Estimates, from a fitted model

ML-estimated Knoop hardness [GPa]:
Y0.67Lu0.33 | 0.60
MoVTaSn | 5.5
LaIrGa4Si2 | 5.6
TbIr4P12 | 12.6
Cr2GeC0.75N0.25 | 4.03
Ta0.15Nb4.85Ge4 | 8.9
Cs7Cr4Te8 | 1.03
CsFeP3HO10 | 5.9